Rough figures, taken from calculations and perturbed at random

{"compound": "monoclinic HfO2", "system": "F on O's site next to a vacancy of Hf", "method": "approximate HSE06", "remark": "the host may rearrange around F_O–v_Hf(+1); the host may rearrange around v_Hf(0)", "binding energy of the complex formed via F_O(+1) + v_Hf(0) → F_O–v_Hf(+1) [eV]": 0.49}